Estimated by a model fitted to DFT

{"compound": "polar orthorhombic hafnium oxide", "space_group": "#29", "system": "interstitial Bi diffusion, +1 charge state", "method": "estimated r²SCAN", "migration barrier [eV]": 1.51}